Surrogate-model predictions

Compound, Space group, Case, Method, Energy released by the reaction As_O(-1) + Ti_Hf(-2) → As_O–Ti_Hf(-3) [eV]
monoclinic HfO2, P21/c, substitutional As on the O site and Ti on the Hf sublattice side by side, ML-estimated HSE06, -0.13